Machine-learning estimates, not calculations

## Fd-3m ZrW2(100) on I41/amd YSi2(001)
estimated r²SCAN+rVV10 results
work of separation: 4.24 J/m²

## Fm-3m Ir2P(100) on Pm-3m FeCo(110)
estimated r²SCAN+rVV10 results
work of separation: 5.07 J/m²

## Fm-3m Pd(111) on P63/mmc Ta2AlC(0001)
estimated r²SCAN+rVV10 results
work of separation: 5.63 J/m²

## tetragonal Cu₂ZnSiTe₄(001) covered by tetragonal TaP(101)
estimated r²SCAN+rVV10 results
remark: this method failed a lab check: work of separation
work of separation: 1.27 J/m²

## TiSi₂(021) [Cmcm] covered by hexagonal TaB₂(10-11)
estimated r²SCAN+rVV10 results
work of separation: 2.45 J/m²

## rhombohedral Cs₂O(10-14) covered by rhombohedral RbLuS₂(10-11)
estimated r²SCAN+rVV10 results
work of separation: 0.4 J/m²

## tetragonal FeNi(101) covered by bct In(101)
estimated r²SCAN+rVV10 results
work of separation: 2.4 J/m²

## loellingite FeAs₂(010) covered by monoclinic TiO(001)
estimated r²SCAN+rVV10 results
remark: this method failed a lab check: work of separation
work of separation: 1.97 J/m²

## Y(0001) on TiSi₂(010) (C54 type)
estimated r²SCAN+rVV10 results
remark: this method has passed no lab check, and failed one on pairs that react
work of separation: 3.02 J/m²

## cuprite Cu₂O(110) covered by orthorhombic SrCO₃(001)
estimated r²SCAN+rVV10 results
work of separation: 1.25 J/m²

## fluorite-type DyH₂(110) covered by monoclinic TiO(001)
estimated r²SCAN+rVV10 results
work of separation: 2.28 J/m²

## Fddd TiSi2(010) on Pnma TiB(210)
estimated r²SCAN+rVV10 results
work of separation: 3.97 J/m²